| Formula | Symmetry | Method | Energy of cohesion [eV atom⁻¹] |
|---|---|---|---|
| Mg₄SiS₆ | No. 9 | ML-r²SCAN+rVV10 | 4.15 |
| La₇Er₁₄Mn₆S₆ | No. 65 | ML-r2SCAN meta-GGA | 4.68 |
| LaGaHf₄Si₂ | No. 166 | ML-r2SCAN meta-GGA | 5.75 |
| La₂Zn₆CoPt₂ | No. 139 | ML-r2SCAN meta-GGA | 3.44 |
| MgO₃Al₇ | No. 156 | ML-r2SCAN meta-GGA | 4.62 |
| Cs₂Rb₃SnP₃ | No. 14 | ML-r²SCAN+rVV10 | 2.53 |
| ZnSeS | R-3c | ML-r²SCAN+rVV10 | 2.85 |
| ZrTcTi4 | F-43m | ML-r2SCAN meta-GGA | 5.34 |
| YWC₃ | No. 191 | ML-r2SCAN meta-GGA | 7.15 |
| SrCuSi | No. 194 | ML-r2SCAN meta-GGA | 3.80 |
| CoIr₆Ga₅ | No. 71 | ML-r2SCAN meta-GGA | 5.50 |
| MgZnTi2O6 | C2/c | ML-r2SCAN meta-GGA | 5.86 |
| Ta₄Al₁₆Zn₂Co₂Pd | No. 123 | ML-r2SCAN meta-GGA | 4.56 |
| Pt3Mg5 | P4/mmm | ML-r2SCAN meta-GGA | 3.97 |
| Al₄ON₃ | No. 123 | ML-r2SCAN meta-GGA | 5.63 |
| La₅Mn₂B₆ | No. 166 | ML-r2SCAN meta-GGA | 5.19 |
| Na₅Mg₆Zn₄Al₅S₂₀ | No. 36 | ML-r2SCAN meta-GGA | 3.83 |
| Hf₂SiAs | No. 11 | ML-r2SCAN meta-GGA | 6.02 |
| RbRh₂Zn₂ | No. 139 | ML-r2SCAN meta-GGA | 2.93 |
| Sr₂TcWO₆ | No. 123 | ML-r2SCAN meta-GGA | 6.06 |
| Cr₃WRh₄ | No. 139 | ML-r2SCAN meta-GGA | 5.14 |
| Sr6PtAg2 | P-62m | ML-r²SCAN+rVV10 | 2.97 |
| MoMn3 | P63/mmc | ML-r2SCAN meta-GGA | 3.74 |
| La₃In₃GaSn₇ | No. 164 | ML-r2SCAN meta-GGA | 3.64 |